Machine-learning estimates, not calculations

Task: estimate the surrogate HSE result for a complex of an interstitial nitrogen atom and a nitrogen-for-oxygen substitution in monoclinic HfO2 (remark: shallow levels aren't counted).
Answer: transition level above valence band (+2/+1) 2.11 eV

Task: estimate the ML-HSE result for a complex of zinc on a lattice site and bromine on a lattice site in cubic diamond (C) (remark: shallow levels aren't counted).
Answer: transition level above valence band (+2/+1) 0.92 eV